# Neural-network predictions (not simulated directly)

Calculations on Ca6P2B (space group P21/c) with ML-r2SCAN+rVV10 yield an estimated E$_{g}$ of 0.00 eV.
Calculations on S5 Si1 Y6 (space group C2/m, No. 12) with ML-r2SCAN+D4 yield an estimated E$_{g}$ of 0.00 eV.
Calculations on Ti2WPt (space group P4/mmm) with ML-r2SCAN yield an estimated E$_{g}$ of 0.00 eV.
With ML-r2SCAN, we obtain for MnRu3Al8 (space group P4/mmm) an estimated E$_{g}$ of 0.00 eV.
With ML-r2SCAN, we obtain for Pt1 Rh1 Sn2 (space group Pmc2$_{1}$, No. 26) an estimated E$_{g}$ of 0.00 eV.
With ML-r2SCAN+rVV10, we obtain for Al1 Au8 Mg2 (space group Immm, No. 71) an estimated E$_{g}$ of 0.00 eV.
With ML-r2SCAN, we obtain for Li1 S2 Sb1 (space group Pnma, No. 62) an estimated E$_{g}$ of 1.97 eV.
With ML-r2SCAN+rVV10, we obtain for Cd1 O2 Pb1 (space group R$\bar{3}$m, No. 166) an estimated E$_{g}$ of 1.14 eV.